Formula, Space group, Case, Functional, Remark, Result
LaPd2Hg3, C2/m, (100) surface, ML-r2SCAN, -, surface energy 0.69 J/m²
Y(SeO₄)(OH), No. 14, -, ML-r2SCAN, -, effective mass of holes 6.2 mₑ
PdAu, No. 198, (100) slab, ML-r2SCAN, -, surface energy 1.33 J/m²
Y₂Hf₂Cu₂O, No. 139, -, ML-r2SCAN+U+rVV10, -, bulk modulus B_0 109 GPa
Zr2Ni2Pd, P4/mbm, (201) surface, an ML model of the study of adsorption in HSE06+D4 (starting from r2SCAN's structures), -, adsorption energy of oxygen from HSE06 with the D4 dispersion correction -2.18 eV
cadmium in hexagonal close-packed cobalt at 500 K, -, -, ML-r2SCAN, -, Gibbs energy of GB segregation -0.59 eV
"PbTi₀.₇₅Hf₀.₂₅O₃/BaZrO₃ heterojunction, strained to BaTiO₃ (001)", -, -, an ML model of a dielectric-dependent hybrid with spin–orbit coupling, this method failed a lab check, electron barrier from PbHf₀.₂₅Ti₀.₇₅O₃ into BaZrO₃ 1.50 eV
La₁₆Si₂₃CO₇₂, No. 8, -, ML-r2SCAN, -, electron effective mass 5.5 mₑ